Compound, Space group, System, Functional, Remark, Result
LiNbMoB6, P63/mmc, -, ML-r²SCAN, -, shear elastic modulus 220 GPa
sulvanite-type Cu₃VSe₄, -, "point defect Pm_{Cu}, at the chemical potential limit most favorable to the defect", ML-r²SCAN with HSE06 band edges, further charges may be stable, formation energy for E_F in the middle of the band gap 2.72 eV
Ti₃Pt₅ deposited on GaN(0001̄), -, -, ML-r²SCAN with HSE06 band edges, this method failed a lab check, n-type Schottky barrier 1.12 eV
RuGeO3, R-3, (0001) surface, ML-RPBE, -, ΔE_OH* (RPBE) 0.29 eV
amorphous NiTaB alloy (atomic ratio Ni:Ta:B = 62:11:27), -, -, ML-r²SCAN, a learned potential made the glass, formation energy -0.20 eV per atom
TiSe₄I(100) surface, C2/m, -, ML-r²SCAN+rVV10, -, E_surf 0.16 J/m²
SrMg2P2, P-3m1, -, ML-r²SCAN, -, formation enthalpy -1.17 eV per atom
"LaC₂ deposited on Si(110), with interfacial Ga", -, -, ML-r²SCAN, -, interfacial energy 0.26 J/m²
stack of two TlKSe₃ monolayers, -, -, ML-r²SCAN+rVV10, this method failed a lab check, work of adhesion (W_ad) 0.313 J/m²
Sr₆Cd₃HgPt₇, I4/mmm, -, ML-r²SCAN, -, estimated band gap E_g 0.00 eV
amorphous Hf0.7Al0.3O1.13N0.48 on Ge, -, -, ML-r²SCAN with hybrid band edges, a learned potential made the glass; this method failed a lab check, conduction-edge offset (barrier for electrons) 2.09 eV
TlPbBiS₃, C2/m, -, ML-r²SCAN and r²SCAN+rVV10, -, static dielectric constant 86